V2Cu2Al (space group R-3m) was studied in ML-r2SCAN, where its rms Fermi velocity equals 3.2 ×10⁵ m/s.